Estimates, from a fitted model

ML-estimated lattice thermal conductivity [W/m·K]
CaZnSi: 4.30
Sr₂SPd₂: 2.40
KTaS₃: 1.52
Pt₀.₉₉Rh₀.₀₁P₂: 47.2
Cs6AlAs3: 0.366
Ag₉PbEr₉S₁₉: 0.77
ZrCo₀.₇Ir₀.₃Sb: 10.2
NbSnRu₂: 5.4
CuSnRh: 2.68
CeAl₈Cr₄: 7.0
MgP₂: 8.8
Cs₆Li₄Pt₃Se₈: 0.84
K3Pd: 0.85
BiAsSe: 0.74
Ta₀.₈₁Co₀.₈₅Fe₀.₁₅Sb: 2.37
Ta₀.₈Ni₀.₀₂Co₀.₉₈Sb: 2.78
TiCo0.86Ni0.14Sb: 8.3
Ba₃GaSb₃: 0.81
BaInGa₄AgSb₆: 1.20
Sr5Al2Ti6: 3.46
GaRhBi3: 1.10
Ce₃Te₃.₂Se₀.₈: 1.96
Yb₀.₉₄Fe₃.₈₅Os₀.₁₅Sb₁₂.₀₇: 1.20
Ag0.01Bi2Te2.5Se0.5: 0.82